Machine-learning estimates, not calculations

## bixbyite indium oxide (Ia-3), Be substituting for In adjacent to W substituting for In
ML-HSE06 results
pairing energy (positive means attraction) for neutral pair from neutral constituents: 2.91 eV

## HfZrO4 (Pc), Ta on Hf's site next to interstitial N, an ordered alloy
ML-HSE06 results
pairing energy (positive means attraction) for (Ta_Hf-N_i)⁴⁻ from Ta_Hf³⁻ + N_i⁻: 0.16 eV

## IGZO (P2/m), Mg substituting for In adjacent to W substituting for Ga, compositionally ordered alloy
ML-HSE06 results
pairing energy (positive means attraction) for (Mg_In-W_Ga)²⁺ from Mg_In⁻ + W_Ga³⁺: 0.95 eV

## beta-silicon nitride (P63/m), Al substituting for Si adjacent to S substituting for N
ML-estimated HSE06 results
pairing energy (positive means attraction) for (Al_Si-S_N)⁰ from Al_Si⁻ + S_N⁺: 0.86 eV

## α-quartz germanium dioxide, Hf substituting for Ge adjacent to Mg substituting for Ge
estimated HSE06 results
pairing energy (positive means attraction) for (Hf_Ge-Mg_Ge)²⁻ from Hf_Ge⁰ + Mg_Ge²⁻: 0.18 eV

## wurtzite gallium nitride (P63mc), Hf substituting for Ga adjacent to interstitial Li
surrogate HSE06 results
pairing energy (positive means attraction) for (Hf_Ga-Li_i)²⁺ from Hf_Ga⁺ + Li_i⁺: -0.39 eV

## cubic Sc2O3 (Ia-3), Br on O's site next to Ge on Sc's site
estimated HSE06 results
pairing energy (positive means attraction) for EF = Ev + Eg/2: 0.56 eV

## monoclinic HfO2 (P21/c), As on Hf's site next to Sn on Hf's site
ML-predicted HSE06 results
pairing energy (positive means attraction) for (As_Hf-Sn_Hf)⁵⁻ from As_Hf³⁻ + Sn_Hf²⁻: -0.66 eV

## rhombohedral lanthanum aluminate (R-3c), Mg substituting for La adjacent to Si substituting for La
ML-HSE06 results
pairing energy (positive means attraction) for (Mg_La-Si_La)⁺ from Mg_La⁰ + Si_La⁺: 0.56 eV

## 4H-silicon carbide, As substituting for Si adjacent to interstitial Ni
surrogate HSE06 results
pairing energy (positive means attraction) for neutral pair from neutral constituents: 0.82 eV

## 2H-MoS2 (P63/mmc), Al on Mo's site next to interstitial F
estimated HSE06 results
pairing energy (positive means attraction) for (Al_Mo-F_i)³⁻ from Al_Mo²⁻ + F_i⁻: -0.52 eV

## zinc-blende gallium arsenide, F substituting for As adjacent to an As vacancy
surrogate HSE06 results
pairing energy (positive means attraction) for (F_As-V_As)⁺ from F_As⁰ + V_As⁺: 1.25 eV

## rutile tin dioxide, N substituting for O adjacent to interstitial Be
ML-predicted HSE06 results
pairing energy (positive means attraction) for (N_O-Be_i)²⁺ from N_O⁰ + Be_i²⁺: 0.12 eV

## sapphire (alumina), Hf substituting for Al adjacent to Sn substituting for Al
ML-predicted HSE06 results
pairing energy (positive means attraction) for (Hf_Al-Sn_Al)²⁻ from Hf_Al⁻ + Sn_Al⁻: 1.22 eV

## wurtzite AlN (P63mc), Ti on Al's site next to interstitial H
ML-predicted HSE06 results
pairing energy (positive means attraction) for (Ti_Al-H_i)²⁻ from Ti_Al⁻ + H_i⁻: 0.02 eV

## sphalerite (zinc sulfide), B substituting for Zn adjacent to interstitial Be
ML-HSE06 results
pairing energy (positive means attraction) for (B_Zn-Be_i)⁰ from B_Zn⁰ + Be_i⁰: 1.28 eV

## 2H-tungsten disulfide (P63/mmc), As substituting for W adjacent to N substituting for S
ML-predicted HSE06 results
pairing energy (positive means attraction) for (As_W-N_S)²⁻ from As_W⁻ + N_S⁻: -0.58 eV

## low quartz (silica), C substituting for Si adjacent to interstitial vanadium
estimated HSE06 results
pairing energy (positive means attraction) for (C_Si-vanadium_i)⁺ from C_Si⁰ + vanadium_i⁺: 1.3 eV

## diamond cubic Si (Fd-3m), B on Si's site next to Li on Si's site
surrogate HSE06 results
pairing energy (positive means attraction) for (B_Si-Li_Si)⁻ from B_Si⁻ + Li_Si⁰: 0.38 eV

## c-boron arsenide, B interstitial adjacent to interstitial Cu
surrogate HSE06 results
pairing energy (positive means attraction) for neutral pair from neutral constituents: 2.03 eV

## rock-salt magnesium oxide, Al substituting for Mg adjacent to interstitial Co
ML-HSE06 results
pairing energy (positive means attraction) for n-type limit, EF = Ec: 0.87 eV

## zinc-blende aluminum arsenide (F-43m), Li substituting for Al adjacent to Nb substituting for Al
estimated HSE06 results
pairing energy (positive means attraction) for p-type limit, EF = Ev: 0.5 eV

## anatase titanium dioxide, Sr substituting for Ti adjacent to Te substituting for O
ML-estimated HSE06 results
pairing energy (positive means attraction) for n-type limit, EF = Ec: 0.25 eV

## cubic yttrium oxide, interstitial Co adjacent to interstitial H
ML-estimated HSE06 results
pairing energy (positive means attraction) for (Co_i-H_i)²⁻ from Co_i⁻ + H_i⁻: -0.1 eV

## wurtzite ZnO (P63mc), Ag on Zn's site next to Re on Zn's site
surrogate HSE06 results
pairing energy (positive means attraction) for neutral pair from neutral constituents: 2.06 eV

## wurtzite beryllium oxide, Sr substituting for Be adjacent to a Be vacancy
estimated HSE06 results
pairing energy (positive means attraction) for neutral pair from neutral constituents: 2.34 eV

## monoclinic ZrO2 (P21/c), C on O's site next to Ni on Zr's site
ML-HSE06 results
pairing energy (positive means attraction) for (C_O-Ni_Zr)⁰ from C_O²⁺ + Ni_Zr²⁻: 2.85 eV

## monoclinic gallium oxide, Zn substituting for Ga adjacent to interstitial F
ML-predicted HSE06 results
pairing energy (positive means attraction) for neutral pair from neutral constituents: 0.66 eV

## hexagonal lanthanum oxide (P-3m1), Cd substituting for La adjacent to interstitial N
ML-estimated HSE06 results
pairing energy (positive means attraction) for (Cd_La-N_i)⁰ from Cd_La⁻ + N_i⁺: 0.76 eV

## zircon-type ZrSiO4, K substituting for Si adjacent to interstitial Cu
ML-predicted HSE06 results
pairing energy (positive means attraction) for (K_Si-Cu_i)⁻ from K_Si²⁻ + Cu_i⁺: 2.43 eV

## CuAu-I ordered InGaAs2 (P-4m2), Si on As's site next to Zn on Ga's site, an ordered alloy
ML-estimated HSE06 results
pairing energy (positive means attraction) for (Si_As-Zn_Ga)⁻ from Si_As⁻ + Zn_Ga⁻ + h⁺: -0.1 eV

## germanium-I, N substitutional adjacent to interstitial Li
surrogate HSE06 results
pairing energy (positive means attraction) for (N_Ge-Li_i)⁰ from N_Ge⁻ + Li_i⁺: 0.98 eV